Approximate values from a learned model for materials that may not exist

When a neutral Sr vacancy in Sr5Mg7Cu4Sn8 [P1] (Sr-rich) is calculated with ML-DFT (r2SCAN), the formation energy is 2.94 eV.
We ran ML-DFT (r2SCAN) on a neutral vacancy on the nickel sublattice (V_Ni) in Zn5Ni2Sr5 [C2/m] (nickel chemical potential at its upper limit) and found that its formation energy is 0.43 eV.